Estimates from a network trained on simulations for known or invented materials:

ZrNi3 (P321)
functional: ML-r²SCAN
hyperbolic window width: 0.000 eV

Zn2Si2SbP3 (C2), Se on Sb's site, in the growth that favours it most
functional: ML-r²SCAN with HSE06 band edges
remark: further charges may be stable
charge-state 0 formation energy (EF at the VB maximum): 1.32 eV

LaLiOTe (#129)
functional: ML-r²SCAN shifted to the HSE06 gap
direct optical absorption onset E_onset at 10 μm⁻¹: 3.84 eV

disodium tellurate (Na2TeO4) (#70)
functional: ML-r²SCAN
energy difference between the first and second conduction bands: 1.36 eV

NiC2N4H2 (Pnnm)
functional: ML-r²SCAN
hole mass parallel to the c-axis: 0.95 m_e

MnNb2Co3As6O24 (#8)
functional: ML-r²SCAN+U
magnetisation μ0M: 0.112 T

CrHfSbO6 (#102)
functional: ML-r²SCAN+U shifted to the HSE06 gap
estimated onset energy in excess of the band gap Eg: 0.390 eV

Sc6PtZn3 (P21/m)
functional: ML-r²SCAN
resistivity–mean free path product along the worst axis: 51 ×10⁻¹⁶ Ω m²

K2Sr2(TeO4)3 (#198)
functional: ML-r²SCAN shifted to the HSE06 gap
theoretical maximum power conversion efficiency of a 0.5 μm thick solar cell from direct absorption: 0.0 %

Ca4TiRu (#87)
functional: ML-r²SCAN
total DOS at the Fermi energy: 0.71 per eV per atom

Ba3Ni2O8 (#166)
functional: ML-r²SCAN+U
effective hole mass parallel to the ab plane: 5.2 m_e

La5Ir2Ag (I4/mcm)
functional: ML-r²SCAN
atomic volume: 28.7 Å³/atom